Estimates for ideal, clean interfaces

Calculations on monoclinic SrBiO3(010) on orthorhombic Rh2S3(010) with ML-estimated r2SCAN+rVV10 yield a work of separation of 1.53 J/m².

With ML-estimated r2SCAN+rVV10, we obtain for Sr(111) on Ta-terminated TaB2(0001) (remark: this method has passed no lab check, and failed one on pairs that react) a work of separation of 1.99 J/m².

With ML-estimated r2SCAN+rVV10, we obtain for cubic Pd(100) on trigonal Pr2O3(0001) (remark: this method failed a lab check: work of separation) a work of separation of 1.73 J/m².

Calculations on cubic ThSe(100) on orthorhombic KAuO2(011) with ML-estimated r2SCAN+rVV10 (remark: this method failed a lab check: work of separation) yield a work of separation of 2.9 J/m².

Calculations on Ir(111) on RuSi(110) with ML-estimated r2SCAN+rVV10 (remark: this method has passed no lab check, and failed one on pairs that react) yield a work of separation of 4.51 J/m².

With ML-estimated r2SCAN+rVV10, we obtain for orthorhombic PtSi(100) on hexagonal Sr(0001) a work of separation of 2.6 J/m².

Calculations on Cmcm HfTe5(021) on Cmcm Ta3N5(001) with ML-estimated r2SCAN+rVV10 (remark: this method failed a lab check: work of separation) yield a work of separation of 0.56 J/m².

Calculations on W(100) (Im-3m) on hexagonal SrPd5(0001) with ML-estimated r2SCAN+rVV10 yield a work of separation of 4.91 J/m².

With ML-estimated r2SCAN+rVV10, we obtain for tetragonal MoSi2(001) on orthorhombic NiB(010) a work of separation of 3.15 J/m².

With ML-estimated r2SCAN+rVV10, we obtain for Fm-3m Al(111) on P4/mmm PdHg(110) a work of separation of 2.3 J/m².

With ML-estimated r2SCAN+rVV10, we obtain for Tl(0001) on YAlO3(010) (remark: this method failed a lab check: a work of adhesion's change between two substrates) a work of separation of 1.11 J/m².

With ML-estimated r2SCAN+rVV10, we obtain for cubic InP(110) on orthorhombic CaCl2(110) a work of separation of 0.35 J/m².

Calculations on P63/mmc Mg(10-11) on Pm-3m SrMg(110) with ML-estimated r2SCAN+rVV10 yield a work of separation of 1.24 J/m².

Calculations on cubic TiRu(100) on tetragonal Zr9S2(001) with ML-estimated r2SCAN+rVV10 yield a work of separation of 5.28 J/m².

With ML-estimated r2SCAN+rVV10, we obtain for orthorhombic HfGeTe4(010) on rhombohedral TlBiS2(0001) a work of separation of 0.2 J/m².

Calculations on Fm-3m Pt(110) on P6222 NbSi2(10-10) with ML-estimated r2SCAN+rVV10 yield a work of separation of 6.18 J/m².

Calculations on tetragonal W2B(001) on tetragonal FePt(001) with ML-estimated r2SCAN+rVV10 yield a work of separation of 6.6 J/m².

Calculations on hexagonal MoC(10-10) on rhombohedral BaGeF6(11-20) with ML-estimated r2SCAN+rVV10 (remark: this method failed a lab check: work of separation) yield a work of separation of 0.46 J/m².

With ML-estimated r2SCAN+rVV10, we obtain for Ir(001) on LaGaO3(100) (orthorhombic perovskite structure) (remark: this method failed a lab check: a work of adhesion's change between two substrates) a work of separation of 1.99 J/m².

Calculations on cubic Ta(110) on cubic CuI(110) with ML-estimated r2SCAN+rVV10 (remark: this method failed a lab check: work of separation) yield a work of separation of 1.99 J/m².

With ML-estimated r2SCAN+rVV10, we obtain for tetragonal WB(001) on orthorhombic Cs2P3(001) (remark: this method failed a lab check: work of separation) a work of separation of 0.48 J/m².

Calculations on cubic Cu(100) on rhombohedral BaSiF6(10-10) with ML-estimated r2SCAN+rVV10 (remark: this method failed a lab check: work of separation) yield a work of separation of 0.31 J/m².

With ML-estimated r2SCAN+rVV10, we obtain for I4/mcm Ta5Si3(110) on Fm-3m Ag(100) a work of separation of 2.71 J/m².

Calculations on orthorhombic Ti2Se(100) on tetragonal CaWO4(101) with ML-estimated r2SCAN+rVV10 (remark: this method failed a lab check: work of separation) yield a work of separation of 0.98 J/m².